{"compound": "Ni2Rh3Pd4", "space_group": "C2/m", "method": "ML-DFT (r2SCAN)", "longitudinal sound velocity vL [km s⁻¹]": 5.21}
{"compound": "orthorhombic SrMn₂SiC", "space_group": "Cmcm", "method": "ML-DFT (r2SCAN)", "longitudinal sound velocity vL [km s⁻¹]": 5.79}
{"compound": "Ca2Zn2O3", "space_group": "C2/m", "method": "ML-DFT (r2SCAN)", "longitudinal sound velocity vL [km s⁻¹]": 6.18}
{"compound": "hexagonal Sc₃RhPdIn₃Ge", "space_group": "P6̄", "method": "ML-DFT (r2SCAN)", "longitudinal sound velocity vL [km s⁻¹]": 4.77}
{"compound": "tetragonal Y₅Ni₄Si₆", "space_group": "I4/m", "method": "ML-DFT (r2SCAN)", "longitudinal sound velocity vL [km s⁻¹]": 6.20}
{"compound": "trigonal Sr₂CaO₃", "space_group": "P3̄m1", "method": "ML-DFT (r2SCAN)", "longitudinal sound velocity vL [km s⁻¹]": 6.38}
{"compound": "tetragonal Sr₂CaPd₄Si₃", "space_group": "P4/mnc", "method": "ML-DFT (r2SCAN)", "longitudinal sound velocity vL [km s⁻¹]": 4.57}
{"compound": "cubic YSc₅", "space_group": "F4̄3m", "method": "ML-DFT (r2SCAN)", "longitudinal sound velocity vL [km s⁻¹]": 5.33}
{"compound": "tetragonal Ti₃CY₄", "space_group": "P4/mmm", "method": "ML-DFT (r2SCAN)", "longitudinal sound velocity vL [km s⁻¹]": 5.22}
{"compound": "VNiRh", "space_group": "Fmmm", "method": "ML-r²SCAN+rVV10", "longitudinal sound velocity vL [km s⁻¹]": 6.18}
{"compound": "rhombohedral Ga₄Bi₃As", "space_group": "R3m", "method": "ML-r²SCAN+rVV10", "longitudinal sound velocity vL [km s⁻¹]": 3.55}
{"compound": "cubic Ba₂Ti₃Al₃Pd₆Rh₂", "space_group": "Fm3̄m", "method": "ML-DFT (r2SCAN)", "longitudinal sound velocity vL [km s⁻¹]": 4.30}